Calculated results with some random noise added

{"formula": "BN", "sg": "F-43m, cubic", "case": "boron–nitrogen divacancy (Vac_B–Vac_N)", "xc": "approximate HSE06", "(+1/0) defect level above the top of the valence band [eV]": 2.13}
{"formula": "HfZrO4", "sg": "Pc, monoclinic", "case": "nitrogen replacing oxygen (N_O), ordered alloy", "xc": "approximate HSE06", "(+2/+1) defect level above the top of the valence band [eV]": 1.78}
{"formula": "wurtzite GaN", "sg": "P6_3mc, hexagonal", "case": "aluminum–manganese complex (Al_Ga–Mn_Ga)", "xc": "approximate HSE06", "(+1/0) defect level above the top of the valence band [eV]": 0.84}
{"formula": "wurtzite AlN", "sg": "P63mc", "case": "Si on Al's site next to a vacancy of Al", "xc": "approximate HSE06", "(+1/0) defect level above the top of the valence band [eV]": 1.38}